1L-HfS<sub>2</sub>/TiSe<sub>2</sub>
functional: ML-r2SCAN+rVV10 with HSE06 band edges
remark: this method failed a lab check
Schottky barrier to the conduction band: 0.58 eV

1L-PbI<sub>2</sub>/Pt(111)
functional: ML-r2SCAN+rVV10 with HSE06 band edges
remark: this method failed a lab check
Schottky barrier to the conduction band: 0.59 eV

1L-SnS/W(100)
functional: ML-r2SCAN+rVV10 with HSE06 band edges
remark: this method failed a lab check
Schottky barrier to the conduction band: 0.84 eV

1L-HfSe<sub>2</sub>/Cu(100)
functional: ML-r2SCAN+rVV10 with HSE06 band edges
remark: this method failed a lab check
Schottky barrier to the conduction band: 0.20 eV

1L-MoS<sub>2</sub>/Rh(110)
functional: ML-r2SCAN+rVV10 with HSE06 band edges
remark: this method failed a lab check
Schottky barrier to the conduction band: 0.85 eV

1L-GaSe/TiC(100)
functional: ML-r2SCAN+rVV10 with HSE06 band edges
remark: this method failed a lab check
Schottky barrier to the conduction band: 1.04 eV

1L-InSe/ZrN(100)
functional: ML-r2SCAN+rVV10 with HSE06 band edges
remark: this method failed a lab check
Schottky barrier to the conduction band: 0.26 eV

monolayer GaS on Sn(100)
functional: ML-r2SCAN+rVV10 with HSE06 band edges
remark: this method failed a lab check
Schottky barrier to the conduction band: 0.67 eV